Rough figures, taken from calculations and perturbed at random

A Fe–H defect pair (Fe_Ga–H_i) in wurtzite gallium mononitride (P63mc) was studied in approximate HSE06, where its binding energy of the complex (Fe_Ga^{-1} + H_i^{+1} → (Fe_Ga–H_i)^{0}, isolated defects minus complex) equals 1.58 eV.
A F–F defect pair (F_O–F_O) in α-quartz silicon(IV) oxide was studied in approximate HSE06 (remark: the host may rearrange around F_O(0)), where its binding energy of the complex (neutral defects, isolated defects minus complex) equals 3.58 eV.
Within approximate HSE06, Si on Hf's site next to Ti on Hf's site in HfO2 (Pca21) is found to have a binding energy of the complex (Si_Hf^{0} + Ti_Hf^{-1} → (Si_Hf–Ti_Hf)^{-1}, isolated defects minus complex) of -0.03 eV.
Within approximate HSE06, C on B's site next to O on N's site in h-BN (P63/mmc) is found to have a binding energy of the complex (C_B^{0} + O_N^{0} → (C_B–O_N)^{0}, isolated defects minus complex) of 1.6 eV.
A P–Si defect pair (P_C–Si_C) in 4H-carborundum (P63mc) was studied in approximate HSE06, where its binding energy of the complex (neutral defects, isolated defects minus complex) equals -0.54 eV.
Within approximate HSE06, a Zn–H defect pair (Zn_Al–H_i) in wurtzite aluminium nitride (P63mc) is found to have a binding energy of the complex (neutral defects, isolated defects minus complex) of 4.4 eV.
Within approximate HSE06, a Hf–N defect pair (Hf_In–N_O) in bixbyite indium sesquioxide (remark: Hf_In–N_O(+3) has rearranged away from the named sites) is found to have a binding energy of the complex (Hf_In^{+1} + N_O^{+2} → (Hf_In–N_O)^{+3}, isolated defects minus complex) of -1.03 eV.
Within approximate HSE06, a Se–vacancy defect pair (Se_S–V_Mo) in molybdenite (molybdenum(IV) sulfide) (P63/mmc) is found to have a binding energy of the complex (Se_S^{0} + V_Mo^{0} → (Se_S–V_Mo)^{0}, isolated defects minus complex) of 0.4 eV.
A S–vacancy defect pair (S_O–V_O) in monoclinic gallia was studied in approximate HSE06, where its binding energy of the complex (Fermi level at the conduction band minimum, isolated defects minus complex) equals -0.22 eV.
F on O's site next to N on O's site in ZrSiO4 (I41/amd) was studied in approximate HSE06, where its binding energy of the complex (F_O^{+1} + N_O^{+1} → (F_O–N_O)^{+2}, isolated defects minus complex) equals -0.17 eV.
A Li–N defect pair (Li_Zn–N_Se) in zincblende zinc monoselenide (F-43m) was studied in approximate HSE06 (remark: the host may rearrange around Li_Zn–N_Se(+1)), where its binding energy of the complex (Fermi level at the valence band maximum, isolated defects minus complex) equals 0.61 eV.
N on O's site next to Si on Al's site in alpha-Al2O3 (R-3c) was studied in approximate HSE06, where its binding energy of the complex (Fermi level in the middle of the gap, isolated defects minus complex) equals 0.77 eV.